# Estimates from a network trained on simulations

At the ML model of the study of adsorption in HSE06 (starting from r2SCAN's structures) level, cubic Mg₈PdRh₁₂CaAs₁₂(201) surface in No. 221 shows an adsorption energy of OH by HSE06 of -0.8 eV.

According to ML-r2SCAN+rVV10, Ni(111)/CaMoO₄(001) (scheelite type) (remark: this method failed a lab check) has a work of separation of 0.9 J/m².

According to ML-r2SCAN+rVV10 with HSE06 band edges, the Fe(100)/SrTiO₃(110) contact (remark: this method failed a lab check) has an electron barrier of 0.2 eV.

At the ML-DFT-PBEsol level, orthorhombic Ag-Y-In compound Ag₂YIn in No. 71 shows a predicted band gap of 0.0 eV.

At the ML-r2SCAN with HSE06 band edges level, AlGaN₂(0001̄) with a WGe₂ overlayer (remark: this method failed a lab check) shows an electron barrier of 1.5 eV.

At the ML-r2SCAN+U level, Y2Ge2O5 in P-4m2 shows a formation energy of -2.7 eV per atom.

According to an ML model of the study of adsorption in HSE06 (starting from r2SCAN's structures), the (111) surface of Mg2Bi7 in Fmmm has an adsorption energy of OH by HSE06 of -0.4 eV.

According to ML-DFT-HSE06, monoclinic CsHoP₄O₁₂ in No. 14 (remark: 4f levels left out) has a predicted band gap of 7.6 eV.

According to ML-r2SCAN+rVV10, Cu(111)/Sr-terminated SrHfO₃(010) (orthorhombic perovskite type) (remark: this method failed a lab check) has a work of separation of 0.9 J/m².

According to ML-r2SCAN+rVV10, orthorhombic magnesium zinc antimonide (MgZnSb₄) in No. 22 has a shear modulus of 18 GPa.

At the ML-DD-RSH-CAM level, Y on Cd's site in AgCd2InSe4 in I-42m (remark: further charges may be stable) shows a transition level above valence band (+1/0) of 1.6 eV.

According to ML-DFT-r2SCAN, trigonal Bi₆GeAs₄TeSe₄ in No. 162 has a bulk modulus of 34 GPa.

According to ML-DFT-r2SCAN, monoclinic Rb₂TeS₄(112) surface in No. 5 has a surface energy of 0.2 J/m².

At the ML-r2SCAN+rVV10 with HSE06 band edges level, monolayer BiOCl on a RhTe₂ electrode (remark: this method failed a lab check) shows an electron barrier of 0.4 eV.

According to ML-DFT-r2SCAN, a dilute Ti impurity in ω-hafnium has a heat of solution from its element of 0.2 eV.

At the ML-r2SCAN with hybrid band edges level, a SiGe₃ channel with an a-Hf₀.₉Ba₀.₁O₁.₉ dielectric (remark: a learned potential made the glass; this method failed a lab check) shows an electron barrier of 2.4 eV.